Properties predicted by machine learning (not calculations).

Crystal & Symmetry & Case & Theory & Remark & Result \\
\hline
amorphous Sn0.9Ta0.1O2.05 on 4H-SiC & - & - & ML-r2SCAN with hybrid band edges & a learned potential made the glass; this method failed a lab check & conduction-band offset ΔE_c (insulator minus the semiconductor) -1.7 eV \\
amorphous Ge4Sb9Te22S65 (at.%) & - & - & ML-r2SCAN+D3 & a learned potential made the glass & predicted electronic band gap ignoring tail states 1.3 eV \\
GaSmTe2 & P21/m & (1 0 1) surface, from the bulk band edges & ML-r2SCAN+rVV10 & 4f levels left out & ionization potential (IP) 4.7 eV \\
amorphous W45Zr39Ni16 (at.%) & - & - & ML-r2SCAN & a learned potential made the glass & mass density (ρ) 11.9 g cm⁻³ \\